Formula & Space group & System & Theory & Remark & (0/-) charge transition level above the VBM [eV] \\
\hline
P2 S6 Sr2 & P2$_{1}$/c & La atom occupying a S lattice site (LaS) & ML-HSE06 & further charges may be stable & 2.84 \\
Ge1 Pt2 S6 & C2/m & Ge on the S site (GeS) & ML-r2SCAN+rVV10 with HSE06 band edges & further charges may be stable & 1.09 \\